Estimates for ideal, clean interfaces

According to surrogate r2SCAN+rVV10, Pm-3m MgAg(100) on Pnma Cd2GeAs4(001) (remark: this method failed a lab check: work of separation) has a work of separation of 1.1 J/m². At the surrogate r2SCAN+rVV10 level, R-3m KPrO2(10-14) on Pnma CaMnO3(010) shows a work of separation of 2.3 J/m². At the surrogate r2SCAN+rVV10 level, monoclinic HfO2 (11-1)/half-Heusler YPtSb (100) shows a work of separation of 1.1 J/m². According to surrogate r2SCAN+rVV10, hcp Os (10-10)/hexagonal Hf5Al3N (10-10) has a work of separation of 5.1 J/m².